Surrogate-model predictions

sapphire (Al2O3), Fe on Al's site next to interstitial F
functional: ML-estimated HSE06
remark: shallow levels aren't counted
E(+2/+1) − E_VBM: 0.18 eV

silicon, Bi-on-Si substitution and interstitial Co side by side
functional: estimated HSE06
remark: shallow levels aren't counted
+2/+1 thermodynamic level (from VBM): 0.71 eV

3C-SiC, vanadium at the C position paired with P at the Si position
functional: ML-predicted HSE
remark: shallow levels aren't counted
transition level above valence band (+2/+1): 1.13 eV

HfO2 (Pca21), Li atom at an interstitial site beside Mo at a Hf site
functional: ML-predicted HSE06
remark: shallow levels aren't counted
+3/+2 thermodynamic level (from VBM): 2.63 eV